Estimates, from a fitted model

Columns: ML-estimated band gap [eV]; ML-estimated thermal conductivity [W/(m K)]
CeCd3In12Sb2P13, 0.94, 3.71
PLa(TeO4)2, 4.53, 1.42
BaSbO2Br, 3.49, 1.22
BiSCl0.95I0.05, 1.86, 0.85
Cd2BSe3O12, 4.29, 2.22
cubic BaLi0.8Na0.2F3 [Pm-3m], 9.97, 2.32
GaSb0.94Bi0.06, 0.54, 12.0
K2Hf3Cu2N6, 1.31, 3.79
Nd4(SiS4)3, 3.01, 1.09
Ga0.4Sb1.6Se0.15, 0.62, 1.34
Sr0.95Ca0.05O, 5.69, 5.5
Zn0.18Mg0.82Se [P63mc], 3.72, 3.85
Ba2ZnCu2(SO)2, 2.59, 1.58
orthorhombic Ba0.71Sr0.29H2 [Pnma], 3.52, 2.41
Eu4Ti4NbBO18, 3.19, 2.10
orthorhombic CsErCdO3 [Cmcm], 3.74, 1.65